Machine-learning estimates, not calculations

Within ML-estimated r2SCAN+rVV10, MgCN$_{2}$ (01-12) (R-3m) deposited on SrAu$_{2}$O$_{4}$ (100) (I4$_{1}$/a) is found to have a work of separation of 1 J/m². P4/nmm BiOBr(001) on Pnma GdScO3(001) was studied in ML-estimated r2SCAN+rVV10, where its work of separation equals 0.5 J/m².